tetragonal HfO2(001) on an orthorhombic Ba2ZnAs2(110) substrate was studied in ML-r2SCAN+rVV10 (remark: this method failed a lab check), where its interface separation energy equals 0.66 J/m^2.